The tabulated ML-estimated formation enthalpy of B2 Cl10 Cu1 K2 is -1.44 eV/atom.
The tabulated ML-estimated formation enthalpy of nickel arsenide (NiAs$_3$) is -0.20 eV/atom.
The tabulated ML-estimated formation enthalpy of CrSb$_{0.11}$Te$_{0.89}$ (P6$_3$/mmc) is -0.35 eV/atom.
The tabulated ML-estimated formation enthalpy of Ag2BeF4 (P21/c) is -2.14 eV/atom.
The tabulated ML-estimated formation enthalpy of Ge1 Mn7 S12 is -0.85 eV/atom.
The tabulated ML-estimated formation enthalpy of ScI3 is -1.44 eV/atom.
The tabulated ML-estimated formation enthalpy of CeZr2O6 is -3.71 eV/atom.
The tabulated ML-estimated formation enthalpy of Ba2NBr is -1.62 eV/atom.